These calculated values have been blurred a little, so none is exact.

The value we adopt for the approximate HSE06 hybrid DFT complex binding energy (isolated defects minus complex) for neutral defects of a nearest-neighbor H<sub>i</sub>–v<sub>Zn</sub> pair in sphalerite (ZnS) is about 3.04 eV.
For a nearest-neighbor v<sub>Ga</sub>–Hf<sub>In</sub> pair in InGaZnO<sub>4</sub> (P2/m, #10, alloy with ordered site occupancy) (remark: Hf_In–v_Ga(+3) can rearrange into a lower defect; the host may rearrange around Hf_In–v_Ga(+3); Hf_In–v_Ga(+2) can rearrange into a lower defect; the host may rearrange around Hf_In–v_Ga(+2); Hf_In–v_Ga can rearrange into a lower defect), approximate PBE0 gives the (+2/+3) triple donor level above the valence band as about 1.01 eV.
At the approximate r2SCAN meta-GGA level, the (-4/-2) transition level above the valence band for Zr on Si's site next to a vacancy of Si in alpha-quartz SiO2 (P3221) (remark: Zr_Si–v_Si(-2) can rearrange into a lower defect; Zr_Si–v_Si(-2) may not be converged; Zr_Si–v_Si(-4) can rearrange into a lower defect; Zr_Si–v_Si(-4) has rearranged away from the named sites; Zr_Si–v_Si(-4) may not be converged; Zr_Si–v_Si can rearrange into a lower defect) is about 5.2 eV.
Going by approximate HSE06 hybrid DFT, the barrier to long-range migration in three dimensions for Cu diffusing interstitially in zinc-blende CdTe (q=+1) should be about 0.5 eV.
The table lists the approximate r2SCAN meta-GGA segregation energy E<sub>seg</sub> from the Al<sub>0.5</sub>Ga<sub>0.5</sub>As interior for substitutional Ge on the Al or Ga site at the Al<sub>0.5</sub>Ga<sub>0.5</sub>As/GaAs(001) heterointerface (1.56×10¹⁴ atoms/cm²) as about -0.05 eV.
Here the (0/+1) donor level above the valence band for a nearest-neighbor Be<sub>B</sub>–B<sub>N</sub> pair in h-BN (remark: B_N–Be_B(+1) may not be converged) is given by approximate PBE0 as 2.0 eV.
Evaluating the valence-band edge of In<sub>0.25</sub>Al<sub>0.4375</sub>Ga<sub>0.3125</sub>N above that of In<sub>0.25</sub>Ga<sub>0.75</sub>N for In<sub>0.25</sub>Al<sub>0.4375</sub>Ga<sub>0.3125</sub>N/InGaN (In fraction 0.25) on ZnO(0001) (remark: this method failed a lab check: barrier for holes) with approximate HSE06+SOC gives -0.17 eV.
The approximate r2SCAN+rVV10 result for the interfacial cleavage energy of Ag(111) on SrF2(111) (fluorite structure) (remark: this method failed a lab check: a work of adhesion's change between two substrates) is 0.39 J m-2.
With approximate HSE06 hybrid DFT, the (0/+1) donor level above the valence band for Ag on Zn's site next to interstitial H in wurtzite ZnO (P63mc) is 0.36 eV.
The minimum energy found with respect to the nearest pair for charge +1 and defect–defect distance 4.21 Å for a nearest-neighbor Ti<sub>Mg</sub>–Li<sub>Mg</sub> pair in rock-salt MgO, according to approximate r2SCAN meta-GGA, is 0.23 eV.
